According to ML-DFT-r2SCAN, CsRa2Nb3O10 in Cm, no. 8 has a hole mass of 3.3 m_e.
According to ML-r²SCAN+rVV10, NiAl(110)/Ga2O3(100) (β-gallia structure) (remark: this method failed a lab check) has a work of separation of 0.86 J/m².
According to ML-r²SCAN+rVV10 with HSE06 band edges, a film of SiC(100) (F-43m) on tetragonal CuBSe2(101) has a valence offset (film less substrate) of -0.93 eV.
At the ML-r²SCAN+rVV10 with HSE06 band edges level, a L21 Co2FeGa(110) contact to tetragonal AgInS2(110), fit 4 (remark: this method failed a lab check) shows an electron barrier of -0.20 eV.
At the ML-DFT-r2SCAN level, Li7USe6 in R3 (temperature: 300) shows a mean lattice thermal conductivity with one isotope of each element at 300 K by the Boltzmann equation in r2SCAN of 2.36 W/(m K).
According to ML-r²SCAN+U, Ca6YMn(BO3)6 in Cc has a hole mass of 16.7 m_e.
At the ML-DFT-r2SCAN level, La6In11NbO28 in C2, no. 5 shows a shear modulus of 52 GPa.
According to ML-DFT-HSE06, FrAg2Br3 in Cmcm has a predicted band gap of 3.24 eV.